Estimated by a model fitted to DFT

film of Fm3̄m ZrB₁₂(100) on Pnma Ni₂Ge(001)
functional: ML-r²SCAN+rVV10
work of separation: 4.15 J/m²

film of P6₃/mmc Cd(0001) on I4/mcm Ta₂Si(112)
functional: ML-r²SCAN+rVV10
work of separation: 2.14 J/m²

film of Fd3̄m ZnCr₂O₄(110) on P4̄m2 AlGaAs₂(112) [zincblende (110)]
functional: ML-r²SCAN+rVV10
work of separation: 1.62 J/m²

film of P3̄m1 Co₂AlSi₂(0001) on Cmcm YSi(111)
functional: ML-r²SCAN+rVV10
work of separation: 2.6 J/m²

R3m Sb2TeSe2(0001) on R-3m GaGeTe(0001)
functional: ML-r²SCAN+rVV10
work of separation: 0.28 J/m²

film of Pm3̄m VRh₃(110) on P4₂/mnm MnF₂(100)
functional: ML-r²SCAN+rVV10
remark: this method failed a lab check: work of separation
work of separation: 1.48 J/m²

film of Pm3̄n Cr₃Si(100) on Pm3̄m YMg(111)
functional: ML-r²SCAN+rVV10
work of separation: 2.88 J/m²

film of I4/mmm Rb₂HgO₂(101) on Fd3̄m Ge(110)
functional: ML-r²SCAN+rVV10
work of separation: 0.47 J/m²

film of Fm3̄m LuS(100) on Fd3̄m LaRu₂(110)
functional: ML-r²SCAN+rVV10
work of separation: 2.62 J/m²

film of Fm3̄m Pt(100) on I4/m Ba₂CaWO₆(110)
functional: ML-r²SCAN+rVV10
remark: this method failed a lab check: work of separation
work of separation: 1.61 J/m²

film of P6₃/mmc WB₂(0001) on R3̄c Ga₂O₃(101̄1)
functional: ML-r²SCAN+rVV10
remark: this method failed a lab check: work of separation
work of separation: 3.54 J/m²

film of R3̄m KTbS₂(0001) on F4̄3m GaAs(111)B
functional: ML-r²SCAN+rVV10
work of separation: 0.8 J/m²

Cmc21 WP2(010) on I-42d AgGaTe2(101)
functional: ML-r²SCAN+rVV10
remark: this method failed a lab check: work of separation
work of separation: 0.62 J/m²

film of P2₁/m ZrTe₃(001) on Pm3̄n V₃Sb(110)
functional: ML-r²SCAN+rVV10
work of separation: 2.95 J/m²

film of P6̄2m TaN(101̄0) on P6₃/mmc Ti₃Al(202̄1)
functional: ML-r²SCAN+rVV10
work of separation: 5.25 J/m²

film of P3̄m1 Ni₂In₃(101̄0) on Fm3̄m NbC(100)
functional: ML-r²SCAN+rVV10
work of separation: 2.12 J/m²

film of Fm3̄m Ca(111) on R3̄m RbErO₂(0001)
functional: ML-r²SCAN+rVV10
remark: this method failed a lab check: work of separation
work of separation: 0.15 J/m²

Pm-3m Ni3Ge(100) on Fd-3m MgAl2O4(100)
functional: ML-r²SCAN+rVV10
remark: this method failed a lab check: work of separation
work of separation: 1.97 J/m²

film of R3m KBrO₃(112̄0) on R3̄m RbSmS₂(112̄0)
functional: ML-r²SCAN+rVV10
work of separation: 0.75 J/m²

film of I4₁md TaP(101) on Fm3̄m NaI(100)
functional: ML-r²SCAN+rVV10
remark: this method failed a lab check: work of separation
work of separation: 0.44 J/m²

film of R3̄m Bi₄Se₃(0001) on Cmcm ZrGe₂(001)
functional: ML-r²SCAN+rVV10
work of separation: 0.69 J/m²

Pm-3m TiIr3(110) on P21/m Bi2In4S9(001)
functional: ML-r²SCAN+rVV10
remark: this method failed a lab check: work of separation
work of separation: 2.77 J/m²

film of Fd3̄m Ti₂C(100) on P6₃/mmc Ru(101̄0)
functional: ML-r²SCAN+rVV10
work of separation: 4.54 J/m²

film of Pnnm Pd₂B(110) on Pnma Ca₃SiO(001)
functional: ML-r²SCAN+rVV10
remark: this method failed a lab check: work of separation
work of separation: 2.41 J/m²

film of Im3̄m Mo(110) on C2/c VS₄(111̄)
functional: ML-r²SCAN+rVV10
remark: this method failed a lab check: work of separation
work of separation: 3.13 J/m²

film of Pm3̄m NbO(100) on I4/mcm V₅Si₃(100)
functional: ML-r²SCAN+rVV10
work of separation: 4.05 J/m²

film of Fm3̄m Cu(100) on Ibam SiS₂(010)
functional: ML-r²SCAN+rVV10
remark: this method failed a lab check: work of separation
work of separation: 0.53 J/m²

film of P6/mmm TiB₂(0001) on F4̄3m InSb(111)A
functional: ML-r²SCAN+rVV10
remark: this method failed a lab check: work of separation
work of separation: 2.98 J/m²

P-1 HfZrO4(101) [baddeleyite (-101)] on R-3m NaTmS2(0001)
functional: ML-r²SCAN+rVV10
work of separation: 0.78 J/m²

Pm-3m TmTl(110) on Fm-3m LaN(100)
functional: ML-r²SCAN+rVV10
remark: this method failed a lab check: work of separation
work of separation: 1.36 J/m²

Ca(111) coating on C49-type HfSi₂(111)
functional: ML-r²SCAN+rVV10
remark: this method has passed no lab check, and failed one on pairs that react
work of separation: 2.29 J/m²

film of P6/mmm VB₂(101̄1) on P6₃mc PbI₂(0001) [4H polytype]
functional: ML-r²SCAN+rVV10
remark: this method failed a lab check: work of separation
work of separation: 0.35 J/m²